Estimated by a model fitted to DFT

According to estimated HSE06, Ge substituting for Si paired with a vacancy on the Si site in 3C-SiC (F-43m) (remark: shallow levels aren't counted) has a ε(+1/0) referenced to the valence band edge of 0.06 eV.
According to estimated HSE06, Sb at a site normally held by Si as a nearest neighbour of Cu at an interstitial site in diamond cubic Si (Fd-3m) (remark: shallow levels aren't counted) has a location of ε(+2/+1) above the valence band edge of 0.63 eV.
At the estimated HSE06 level, In on Al's site next to interstitial Fe in α-Al2O3 (remark: shallow levels aren't counted) shows a transition level for +1/0 relative to the VBM of 4.84 eV.
According to surrogate HSE06, a nearest-neighbor pair of a Hf atom occupying an O site and substitutional Fe on the Hf sublattice in Hf0.5Zr0.5O2 in hafnia's polar orthorhombic form, with Hf and Zr in alternate (001) planes (remark: shallow levels aren't counted) has a +6/+5 charge-state transition energy above the VBM of 0.5 eV.
At the ML-predicted HSE06 level, the In_Al-Zn_Al complex in 2H-AlN (remark: shallow levels aren't counted) shows a +1/0 ionization level above the VBM of 0.11 eV.
At the surrogate HSE06 level, substitutional Nb on the Ga sublattice paired with an extra, interstitial Be atom in β-Ga2O3 (remark: shallow levels aren't counted) shows a (+2/0) level measured from the valence band maximum of 3.99 eV.
At the estimated HSE06 level, the Sc_Si-Cr_i pair in β-Si3N4 (P63/m) (remark: shallow levels aren't counted) shows a location of ε(+1/0) above the valence band edge of 2.14 eV.
At the estimated HSE06 level, Ag on Hf's site next to interstitial K in hafnon, HfSiO4 (remark: shallow levels aren't counted) shows an energy of the +1/0 transition above the valence band top of 0.25 eV.
According to ML-estimated HSE06, a complex of Ga on the B sublattice and Cd on the B sublattice at nearest-neighbour separation in c-BN (remark: shallow levels aren't counted) has an energy of the 0/-1 transition above the valence band top of 1.49 eV.
According to ML-estimated HSE06, Lu on Hf's site next to interstitial Be in polar orthorhombic HfO2 (Pca21) (remark: shallow levels aren't counted) has a -1/-3 charge-state transition energy above the VBM of 5.58 eV.
According to estimated HSE06, the Na_i-O_i pair in α-quartz SiO2 (remark: shallow levels aren't counted) has a thermodynamic charge transition level (+1/0) from the valence band of 2.76 eV.
According to ML-predicted HSE06, Hf on Zr's site next to Ni on Zr's site in monoclinic ZrO2 (remark: shallow levels aren't counted) has a transition level above valence band (-1/-2) of 1.66 eV.